Estimated by a model fitted to DFT

* wurtzite zinc monoxide [P6_3mc, No. 186], Cu(i)-Zr(Zn) associate: ML-HSE06 binding energy of the complex (neutral defects, energy released on pairing) -0.48 eV
* 3C-gallium monophosphide, La(Ga)-C(Ga) associate: ML-HSE06 binding energy of the complex (C(Ga) (q = -1) + La(Ga) (q = 0) → (C(Ga)-La(Ga)) (q = -1), energy released on pairing) 0.78 eV
* rutile TiO2 [P42/mnm], C on O's site next to Si on Ti's site: surrogate HSE06 binding energy of the complex (C(O) (q = +2) + Si(Ti) (q = 0) → (C(O)-Si(Ti)) (q = +2), energy released on pairing) 1.05 eV
* sapphire (aluminum(III) oxide), Cu(i)-Cu(i) associate: ML-predicted HSE06 binding energy of the complex (Cu(i) (q = +1) + Cu(i) (q = +1) → (Cu(i)-Cu(i)) (q = +2), energy released on pairing) 0.05 eV
* baddeleyite (zirconium(IV) oxide), Ni(i)-Re(Zr) associate: surrogate HSE06 binding energy of the complex (Re(Zr) (q = +1) + Ni(i) (q = +1) → (Re(Zr)-Ni(i)) (q = +2), energy released on pairing) 0.17 eV
* germanium-I, V(Ge)-Zn(Ge) associate: ML-estimated HSE06 binding energy of the complex (Zn(Ge) (q = -2) + V(Ge) (q = 0) + 2 h⁺ → (Zn(Ge)-V(Ge)) (q = 0), energy released on pairing) 1.34 eV
* monoclinic hafnium(IV) oxide, vanadium at an interstitial site complexed with In at the Hf position: estimated HSE06 binding energy of the complex (In(Hf) (q = -1) + vanadium(i) (q = -1) → (In(Hf)-vanadium(i)) (q = -2), energy released on pairing) 0.17 eV
* cubic yttrium sesquioxide [Ia-3, No. 206], Sr(Y)-Si(Y) associate: ML-predicted HSE06 binding energy of the complex (neutral defects, energy released on pairing) 4.99 eV